{"compound": "K3Ir2Pd6WBr3O15", "space_group": "P-1", "method": "ML-r²SCAN", "estimated band gap E_g [eV]": 0.11}
{"compound": "BaAu2Y2(001) surface", "space_group": "#139", "method": "ML-r²SCAN+rVV10", "workfunction [eV]": 2.12}
{"compound": "Ba14Zr3Co3Pt10", "space_group": "#166", "method": "ML-GGA-PBEsol", "ρ(300 K) [μΩ cm]": 78}
{"compound": "Bi", "space_group": "R-3m", "system": "dilute Cr solute", "method": "ML-r²SCAN+rVV10", "solution energy relative to the elemental solute [eV]": 1.63}
{"compound": "CaMgCo4P4", "space_group": "#123", "method": "ML-r²SCAN+rVV10", "G-modulus [GPa]": 88}
{"compound": "amorphous As19Sb18Te63", "method": "ML-r²SCAN with HSE06's shift", "remark": "a learned potential made the glass; this method failed a lab check", "estimated Tauc band gap [eV]": 0.60}
{"compound": "MgGa2Te2Se2", "space_group": "#1", "method": "ML-r²SCAN and r²SCAN+rVV10", "static ε_r": 9.6}
{"compound": "MgGa2GeN4", "space_group": "#62", "method": "ML-r²SCAN", "static ε_r": 9.5}
{"compound": "Mg5Ni6Ge", "space_group": "#71", "method": "ML-r²SCAN", "estimated band gap E_g [eV]": 0.00}
{"compound": "ScHfRh2", "space_group": "Fm-3m", "method": "ML-r²SCAN", "plasma energy ħω_p [eV]": 5.91}
{"compound": "V3ZnNi2Bi3O12", "space_group": "#13", "method": "ML-r²SCAN+U and HSE06", "static ε_r": 23.9}
{"compound": "Li2Ti4O9", "space_group": "#12", "system": "lithium vacancy", "method": "ML-r²SCAN with HSE06 band edges", "remark": "further charges may be stable", "E(0/-1) - E_VBM [eV]": 1.21}
{"compound": "LaAl2ZnB5O13", "space_group": "#91", "method": "ML-r²SCAN", "isotropic average of the lattice thermal conductivity tensor at 300 K without isotopic disorder (phonon Boltzmann equation, r2SCAN meta-GGA) [W m-1 K-1]": 6.2}
{"compound": "Cu3Au(111) coating on CaTiO3(100)", "method": "ML-r²SCAN+rVV10 with HSE06 band edges", "Schottky barrier height for electrons [eV]": 0.28}
{"compound": "Sn2(SO4)3", "space_group": "P-1", "system": "Sn on S's site", "method": "ML-DD-RSH-CAM", "remark": "further charges may be stable", "E(0/-1) - E_VBM [eV]": 3.48}
{"compound": "Mg32TeSe25S6", "space_group": "#160", "method": "ML-HSE", "estimated band gap E_g [eV]": 2.92}